Neural-network predictions (not simulated directly)

ML-DFT (r2SCAN) gives GaRu₂CaP [Pmm2] an unscreened Drude plasma energy of 3.09 eV.
ML-r²SCAN+rVV10 shifted to the HSE06 gap predicts that GaKLa₂Se₅ [Cmcm] has a predicted absorption edge offset above Eg of 0.408 eV.
ML-DFT (r2SCAN) predicts that BaSb₂Sn₉ [R3̄m] has an imaginary part of the interband dielectric function at 3 eV of 12.7.
ML-DFT (r2SCAN) gives Mo₈Ta₄K₃C₁₅N [P3̄m1] a D(EF) of 0.299 per eV per atom.
ML-r²SCAN+rVV10 gives Ba₄Be₃SeO₄F₁₂ [P4̄] a crystal binding energy relative to isolated atoms of 5.35 eV/atom.
ML-DFT (r2SCAN) gives Ta₃N₄ [P4/mnc] a Debye temperature from the mean lattice vibrational frequency of 723 K.
ML-r²SCAN+U gives ordered MgZr₀.₇₅Ti₀.₂₅Ag₂O₄ [P2/m] (for T = 300 K) a phonon frequency below which 90% of the heat is carried of 265 1/cm.
ML-r²SCAN shifted to the HSE06 gap predicts that ordered Sr₀.₂₅Ca₀.₇₅MgSi [F4̄3m] has a direct absorption edge (α = 1 μm⁻¹) of 1.06 eV.
ML-r²SCAN+rVV10 with HSE06 band edges gives F on Se's site in GaSe [P-6m2] (in the growth that favours it most) (remark: further charges may be stable) a charge-state +1 formation energy (EF at the VB maximum) of 1.04 eV.
ML-DFT (r2SCAN) predicts that Cs2NaInI4 [P2/m] has a r²SCAN energy gap without spin-orbit interaction of 2.87 eV.
ML-r²SCAN + spin-orbit coupling gives ordered FrSr₀.₅Ca₀.₅F₃ [P1̄] a spin-splitting energy ΔE (VB) of 0.00 meV.
ML-r²SCAN+rVV10 and r²SCAN predicts that Mg4Bi2Te [I-42d] has a h⁺ polaron binding energy of 16.0 meV.
ML-DFT (r2SCAN) predicts that AlV₉ [Cmmm] has a largest atomic magnetic moment of 0.97 Bohr magnetons.
ML-DFT (r2SCAN) gives Ba2ZnZrS5 [Cmc21] a Debye velocity of 2.77 km/s.
ML-DFT (r2SCAN) predicts that GdCu3O3 [Pccn] has an ω_max of 669 1/cm.
ML-r²SCAN+rVV10 shifted to the HSE06 gap predicts that ordered K₀.₈Cs₀.₂Cl [I4/m] has a direct absorption edge (α = 10 μm⁻¹) of 7.27 eV.